# Predictions of a model fitted to DFT for known or invented materials (not simulated directly)

When Ag(111) on K-terminated KMgF3(001) is calculated with ML-r2SCAN+rVV10 with HSE06 band edges, the n-type barrier height is 5.5 eV. We ran ML-r2SCAN on Zr3Mo on amorphous Al2O3 (remark: a learned potential made the glass) and found that its unrelaxed W_sep is 3.5 J m⁻². When the KS2Sb (1 0 0) surface (space group Fd-3m, cubic) is calculated with ML-r2SCAN, the IP is 4.4 eV. When 1L Sb2Te3 in contact with Ti3C2Cl2 is calculated with ML-r2SCAN+rVV10, the unrelaxed work of adhesion is 0.2 J m⁻². When amorphous Ti-B-W alloy (6 at.% B and 6 at.% W, balance Ti) is calculated with ML-r2SCAN (remark: a learned potential made the glass), the mass density (ρ) is 5.4 g/cm3. We ran ML-r2SCAN on FrGe2Na3S6 (space group R3m, rhombohedral) and found that its bulk modulus B is 22 GPa. We ran ML-r2SCAN+rVV10 on GeOSn (space group C2/m, monoclinic) and found that its bulk modulus B is 38 GPa. We ran ML-r2SCAN+U+rVV10 on AgCrF6Mg (space group P-31c, trigonal) and found that its effective mass (holes) is 8 m₀. When AsLuSe4 (space group P2_1/c, monoclinic) is calculated with ML-r2SCAN+rVV10, the ΔEf is -0.9 eV per atom. When a neutral Ni vacancy defect in In9Ni3Ti4 (space group Amm2, orthorhombic) (Ni-rich regime) is calculated with ML-r2SCAN, the formation energy is 0.9 eV. We ran ML-r2SCAN on the InMg3Zn (1 0 0) surface (space group P2_1/m, monoclinic) and found that its workfunction is 3.8 eV. When a-Ta0.8Nb0.2O2.5 on top of 1L WS2 is calculated with ML-r2SCAN with hybrid band edges (remark: a learned potential made the glass; this method failed a lab check), the CBO (Ta0.8Nb0.2O2.5 − WS2) is 0.4 eV. We ran ML-HSE06 on O-site F in dolomite-type B2MgO6Sn (remark: further charges may be stable) and found that its (+/0) donor level above the valence band is 4.7 eV. We ran ML-r2SCAN+U on CoF4HLi (space group C2/m, monoclinic) (temp. 300 K) and found that its κ_lat without phonon-isotope scattering is 3 W/(m K). We ran ML-r2SCAN on AgBi3O6 (space group P-1) and found that its average linear thermal expansion coefficient at 300 K is 9 10⁻⁶/K. When InSSm2 (space group R-3m, rhombohedral) is calculated with ML-r2SCAN+rVV10, the bulk modulus B is 71 GPa.